# ML estimates for possibly hypothetical materials

crystal, method, remark, interfacial work of separation [J/m^2]
Mo₂GaC(0001) [P6₃/mmc] on a Si(110) [Fd3̄m] substrate, ML-r2SCAN+rVV10, this method failed a lab check, 4.3
"BaMoO₃(100) [Pm3̄m] on a Ba₂NF(011̄2) [R3̄m] substrate, lattice match 3", ML-r2SCAN+rVV10, this method failed a lab check, 2.2
YCuS₂(100) [Pnma] on an YTaO₄(001) [P2/c] substrate, ML-r2SCAN+rVV10, this method failed a lab check, 1.0
YbIn(111) [Pm3̄m] on a Si(111) [Fd3̄m] substrate, ML-r2SCAN+rVV10, this method failed a lab check, 2.4
Pm-3m TiIr3(110) on Fm-3m HoS(100), ML-r2SCAN+rVV10, this method failed a lab check, 3.2
InSe(0001) [P6̄m2] on a Rb₂PtCl₆(111) [Fm3̄m] substrate, ML-r2SCAN+rVV10, this method failed a lab check, 0.2
YGe₃(001) [Cmcm] on a SrMg₂As₂(0001) [P3̄m1] substrate, ML-r2SCAN+rVV10, this method failed a lab check, 1.0
P63/mmc Ti(0001) on P-3m1 CaCd2P2(10-11), ML-r2SCAN+rVV10, this method failed a lab check, 2.2
BaTiF₆(112̄0) [R3̄m] on a GeS(100) [Pnma] substrate, ML-r2SCAN+rVV10, this method failed a lab check, 0.2
BaZrO₃(100) [Pm3̄m] on a TbVO₄(100) [I4₁/amd] substrate, ML-r2SCAN+rVV10, this method failed a lab check, 1.1
BaS(100) [Fm3̄m] on a NdS₂(100) [P2₁/c] substrate, ML-r2SCAN+rVV10, this method failed a lab check, 0.6
GeO₂(100) [P4₂/mnm] on a 6H SiC(101̄0) substrate, ML-r2SCAN+rVV10, this method failed a lab check, 2.4
Zr₃Te(100) [I4̄] on a TiO₂(100) [P4₂/mnm] substrate, ML-r2SCAN+rVV10, this method failed a lab check, 2.4
P-3m1 Ti2O(01-11) on Cmcm SrSn(010), ML-r2SCAN+rVV10, this method failed a lab check, 1.2
Al(100) [Fm3̄m] on a RuSb₂(110) [Pnnm] substrate, ML-r2SCAN+rVV10, this method failed a lab check, 1.5
"LaBi(100) [Fm3̄m] on an Ir(100) [Fm3̄m] substrate, lattice match 3", ML-r2SCAN+rVV10, this method failed a lab check, 3.0